{"formula": "CuZn(110) on top of Si-terminated La2SiO5(010) (X1 oxyorthosilicate structure)", "xc": "ML-r2SCAN+rVV10 with HSE06 band edges", "Schottky barrier to the conduction band [eV]": 2.31}
{"formula": "Zn2SnF6", "sg": "P-31m", "case": "(10-11) surface", "xc": "ML-r2SCAN meta-GGA", "ionization energy [eV]": 6.81}